Estimates for ideal, clean interfaces

Task: estimate the ML-estimated r²SCAN+rVV10 result for the ZrB2 (10-11)/tetragonal GeO2 (110) interface (remark: this method failed a lab check: work of separation).
Answer: work per unit area to separate the interface into two free surfaces 1.71 J m⁻²

Task: estimate the ML-estimated r²SCAN+rVV10 result for the HfW2 (100)/Tl (10-10) interface.
Answer: work per unit area to separate the interface into two free surfaces 2.59 J m⁻²